# ML estimates for possibly hypothetical materials

| Formula | Space group | Functional | Δn (long-wavelength limit) |
|---|---|---|---|
| KTaCl₆ | C2/c | ML-r²SCAN+rVV10 shifted to the HSE06 gap | 0.0129 |
| Ba₂OBr₂ | Ibam | ML-r²SCAN+rVV10 shifted to the HSE06 gap | 0.0251 |
| K₂Sc₂ZrS₆ | P1 | ML-r²SCAN+rVV10 shifted to the HSE06 gap | 0.210 |
| C₂₃H₃₂S₆ | P1 | ML-r²SCAN+rVV10 shifted to the HSE06 gap | 0.235 |
| Cs₂Se₂ | Immm | ML-r²SCAN+rVV10 shifted to the HSE06 gap | 0.204 |
| W(N3)6 | P-3 | ML-r²SCAN+rVV10 shifted to the HSE06 gap | 0.180 |
| RbCeTe₂ | P422 | ML-r²SCAN shifted to the HSE06 gap | 0.081 |
| PbFeO(AlO₃) | Pnma | ML-r²SCAN+U shifted to the HSE06 gap | 0.070 |
| HgLa₄Si₃O₁₃ | P6₃ | ML-r²SCAN shifted to the HSE06 gap | 0.0222 |
| Li3AlS3 | P21/m | ML-r²SCAN shifted to the HSE06 gap | 0.032 |
| Pb2SeI2 | R-3m | ML-r²SCAN+rVV10 shifted to the HSE06 gap | 0.090 |
| AlHF₂ | C2/c | ML-r²SCAN+U shifted to the HSE06 gap | 0.037 |